Surrogate-model predictions

Calculations on the cubic Cu3Au(110)/tetragonal tin dioxide (100) interface with estimated r2SCAN+rVV10 (remark: this method failed a lab check: work of separation) yield a work of separation of 1.34 J/m².

Calculations on the cubic molybdenum(100)/monoclinic molybdenum ditelluride (001) interface with estimated r2SCAN+rVV10 yield a work of separation of 2.13 J/m².

Calculations on Pnma SrH2(011) on Pnnm FeSe2(010) with estimated r2SCAN+rVV10 yield a work of separation of 0.91 J/m².

Calculations on the hexagonal beryllium(0001)/cubic HfMo2(111) interface with estimated r2SCAN+rVV10 yield a work of separation of 4.3 J/m².

Calculations on the cubic titanium carbide (100)/rhombohedral Ba3Nb2O8(0001) interface with estimated r2SCAN+rVV10 (remark: this method failed a lab check: work of separation) yield a work of separation of 0.37 J/m².

With estimated r2SCAN+rVV10, we obtain for the tetragonal Nb5Ge3(110)/tetragonal indium(101) interface a work of separation of 2.37 J/m².

Calculations on the orthorhombic K2PtS2(001)/tetragonal Na2HgO2(110) interface with estimated r2SCAN+rVV10 yield a work of separation of 0.35 J/m².

With estimated r2SCAN+rVV10, we obtain for the hexagonal niobium disilicide (10-11)/hexagonal Ti2AlC(0001) interface a work of separation of 4.3 J/m².

Calculations on the cubic diiridium phosphide (110)/cubic Co2MnSi(110) interface with estimated r2SCAN+rVV10 yield a work of separation of 4.72 J/m².

Calculations on the cubic aluminum(110)/tetragonal tungsten disilicide (001) interface with estimated r2SCAN+rVV10 yield a work of separation of 2.55 J/m².

With estimated r2SCAN+rVV10, we obtain for Fm-3m Al(100) on Pnma SrRuO3(010) a work of separation of 3.95 J/m².

With estimated r2SCAN+rVV10, we obtain for Im-3m Nb(100) on Pnma HfSi(110) a work of separation of 3.59 J/m².

Calculations on Pm-3m Rb3AuO(110) on F-43m ZnSe(110) with estimated r2SCAN+rVV10 yield a work of separation of 0.68 J/m².

Calculations on the tetragonal molybdenum disilicide (101)/tetragonal silver indium selenide (110) interface with estimated r2SCAN+rVV10 (remark: this method failed a lab check: work of separation) yield a work of separation of 1.36 J/m².

Calculations on the hexagonal dihafnium sulfide (0001)/tetragonal trinickel phosphide (110) interface with estimated r2SCAN+rVV10 yield a work of separation of 4.38 J/m².

Calculations on the tetragonal MnIr(110)/hexagonal Ti2InN(0001) interface with estimated r2SCAN+rVV10 yield a work of separation of 5.18 J/m².

Calculations on Pt3Sn(111) on MgO(110) (rock salt structure) with estimated r2SCAN+rVV10 (remark: this method failed a lab check: a work of adhesion's change between two substrates) yield a work of separation of 1.8 J/m².

Calculations on the tetragonal tungsten disilicide (101)/rhombohedral calcium carbonate (21-34) interface with estimated r2SCAN+rVV10 (remark: this method failed a lab check: work of separation) yield a work of separation of 0.81 J/m².

With estimated r2SCAN+rVV10, we obtain for the cubic VTc(111)/hexagonal SrPd5(10-10) interface a work of separation of 4.46 J/m².

With estimated r2SCAN+rVV10, we obtain for the cubic gold(100)/silica(100) [I-42d] interface (remark: this method failed a lab check: work of separation) a work of separation of 1.4 J/m².

With estimated r2SCAN+rVV10, we obtain for the cubic sodium(100)/cubic zirconium dodecaboride (100) interface a work of separation of 1.5 J/m².

Calculations on P63mc MoN(11-20) on Cmcm LaRh(001) with estimated r2SCAN+rVV10 yield a work of separation of 2.79 J/m².

Calculations on the cubic LaMg(100)/cubic cobalt aluminate (100) interface with estimated r2SCAN+rVV10 (remark: this method failed a lab check: work of separation) yield a work of separation of 3.47 J/m².

With estimated r2SCAN+rVV10, we obtain for the cubic tantalum(110)/rhombohedral NaTlO2(10-14) interface (remark: this method failed a lab check: work of separation) a work of separation of 4.43 J/m².

With estimated r2SCAN+rVV10, we obtain for the hexagonal titanium diboride (0001)/cubic HoTl(111) interface a work of separation of 3.87 J/m².

With estimated r2SCAN+rVV10, we obtain for the cubic platinum(100)/tetragonal CZTS(001) interface (remark: this method failed a lab check: work of separation) a work of separation of 2.24 J/m².

With estimated r2SCAN+rVV10, we obtain for the tetragonal niobium phosphide (001)/cubic molybdenum(100) interface a work of separation of 4.39 J/m².

With estimated r2SCAN+rVV10, we obtain for P21/m Bi2In4S9(100) on Ibam SiS2(010) a work of separation of 0.16 J/m².

With estimated r2SCAN+rVV10, we obtain for the cubic rhodium(110)/gallium selenide (0001) [P-6m2] interface (remark: this method failed a lab check: work of separation) a work of separation of 1.23 J/m².

With estimated r2SCAN+rVV10, we obtain for the cubic lithium fluoride (100)/tetragonal InPS4(100) interface a work of separation of 0.16 J/m².

Calculations on the hexagonal magnesium diboride (10-11)/cubic MgAu(100) interface with estimated r2SCAN+rVV10 yield a work of separation of 2.11 J/m².

With estimated r2SCAN+rVV10, we obtain for the hexagonal indium nitride (11-20)/tetragonal cadmium tin phosphide (100) interface a work of separation of 1.33 J/m².